{"compound": "AsCd₂ClO₄", "space_group": "Pnnm", "method": "ML-DFT-HSE06", "energy of formation [eV per atom]": -1.35}
{"compound": "CaMo₂N₈Sn", "space_group": "P-3m1", "method": "ML-r2SCAN+U", "energy of formation [eV per atom]": -0.24}